Values estimated by a neural network for real and hypothetical materials

ML-DFT-HSE06 predicts that Ca2CeO6PoS [I4mm] has an estimated E_gap of 1.20 eV.

ML-DFT-HSE06 gives AuBr3H4N [Pmc2_1] an estimated E_gap of 0.45 eV.

ML-DFT-HSE06 gives AlC4PSi2 [I-42m] an estimated E_gap of 2.29 eV.

ML-HSE06+D3 predicts that Cd4Hg3Se6Te6Zn5 [P2_1/m] has an estimated E_gap of 1.16 eV.

ML-GW (G0W0 from r2SCAN) predicts that PdF2 [P42/mnm] has an estimated E_gap of 3.20 eV.

ML-DFT-HSE06 predicts that Ni6ScSi4 [P-6m2] has an estimated E_gap of 0.00 eV.

ML-DFT-HSE06 gives HgPr4Se3 [I4/mmm] (remark: 4f levels left out) an estimated E_gap of 0.00 eV.

ML-DFT-HSE06 predicts that Ge3In3Te9Zn5 [P2_1/c] has an estimated E_gap of 0.14 eV.